## two-layer LuOI
ML-r²SCAN+rVV10 results
remark: this method failed a lab check
energy per unit area required to separate the layers: 0.265 J m-2

## Al21Ru2Au3 in Fmm2
ML-r2SCAN results
electron-phonon resistivity at 300 K: 32.0 uOhm cm

## amorphous Sr0.58Mg0.27Si0.15O1.15
ML-r2SCAN results
remark: a learned potential made the glass
estimated gap with tail states: 3.41 eV

## CdW on amorphous HfSiO4
ML-r2SCAN results
remark: a learned potential made the glass; this method failed a lab check
Φm,eff: 4.04 eV

## Sn(100) deposited on LiGaO2(100)
ML-r²SCAN+rVV10 with HSE06 band edges results
barrier height ΦBn: 1.62 eV

## CoSi2(110) contact to ML phosphorene
ML-r²SCAN+rVV10 with HSE06 band edges results
remark: this method failed a lab check
barrier height ΦBn: 0.58 eV

## GaAlTe2(22-1) surface in Cm, monoclinic, from the bulk band edges
ML-HSE06 results
VBM depth below vacuum: 5.28 eV

## half-Heusler TiNiSi
ML-r2SCAN results
high-frequency dielectric constant ε∞ (r2SCAN): 20.2

## AgBe2InSe4(31-3) surface in Cm, monoclinic
ML-r2SCAN results
surface energy σ: 0.40 J m-2

## zirconium tungstate(01-11) surface in P-3m1, trigonal
ML-r²SCAN+rVV10 results
surface energy σ: 0.49 J m-2

## K2BeZnAs2 in R-3c, rhombohedral, vacant Be site (VBe)
ML-r²SCAN with HSE06 band edges results
remark: further charges may be stable
transition level ε(0/-) measured from the VBM: 0.54 eV

## amorphous Sn0.58Ge0.26Zn0.16O1.84
ML-r²SCAN+rVV10 results
remark: a learned potential made the glass
modulus of elasticity in tension: 107 GPa